Estimated by a model fitted to DFT

Compound & Symmetry & Case & Method & Remark & Result \\
\hline
α-GaN & - & Li at an interstitial site next to Mn at an interstitial site & ML-predicted HSE06 & shallow levels aren't counted & (+/2+) double donor level above the valence band 1.9 eV \\
alpha-quartz SiO$_2$ & - & Al replacing Si next to Y replacing Si & ML-predicted HSE06 & - & pair binding energy ($\mathrm{Al_{Si}}^{0}$ + $\mathrm{Y_{Si}}^{0}$ -> ($\mathrm{Al_{Si}}$-$\mathrm{Y_{Si}}$)$^{0}$, energy cost of separating the pair) 1.17 eV \\
quartz-type GeO$_2$ & - & As replacing O next to Nb replacing Ge & surrogate HSE06 & shallow levels aren't counted & (3+/4+) transition level above the valence band 0.66 eV \\
4H-SiC & P6$_3$mc & Be replacing C next to F replacing Si & ML-estimated HSE06 & - & pair binding energy (Fermi level in the middle of the gap, energy cost of separating the pair) 3.84 eV \\
polar orthorhombic HfO$_2$ & Pca2$_1$ & Sn replacing Hf next to Zr replacing Hf & ML-predicted HSE06 & - & pair binding energy ($\mathrm{Sn_{Hf}}^{0}$ + $\mathrm{Zr_{Hf}}^{0}$ -> ($\mathrm{Sn_{Hf}}$-$\mathrm{Zr_{Hf}}$)$^{0}$, energy cost of separating the pair) 0 eV \\
θ-Al$_2$O$_3$ & - & Br diffusing interstitially, 3+ charge state & ML-predicted r2SCAN & - & migration barrier 1.07 eV \\
beta-Si3N4 & P63/m & As on N's site next to C on Si's site & ML-estimated HSE06 & shallow levels aren't counted & (-/0) acceptor level above the valence band 3.91 eV \\
tetragonal ZrO$_2$ & - & Y diffusing interstitially, 3+ charge state & estimated HSE06 & - & migration barrier 2.46 eV \\